These calculated values have been blurred a little, so none is exact

approximate HSE gives the complex formed by a missing oxygen atom and nitrogen substituting for oxygen in monoclinic zirconium(IV) oxide (remark: at or just beyond a band edge in HSE06) a (-1/-2) defect level below the bottom of the conduction band of 0.59 eV.
approximate HSE gives the complex formed by a missing silicon atom and oxygen substituting for carbon in 4H-carborundum a (0/-1) defect level below the bottom of the conduction band of 1.15 eV.
approximate HSE predicts that nitrogen substituting for oxygen in monoclinic hafnium(IV) oxide (#14) (remark: the host may rearrange around N_O(+6); N_O(+6) may not be converged; N_O(+5) may not be converged) has a (+6/+5) defect level below the bottom of the conduction band of 5.67 eV.
approximate HSE predicts that the complex formed by substitutional phosphorus and substitutional oxygen in cubic diamond (carbon) has a (0/-1) defect level below the bottom of the conduction band of 2.93 eV.
approximate HSE predicts that the complex formed by a hydrogen interstitial defect and substitutional phosphorus in c-elemental silicon has a (+2/0) defect level below the bottom of the conduction band of 0.8 eV.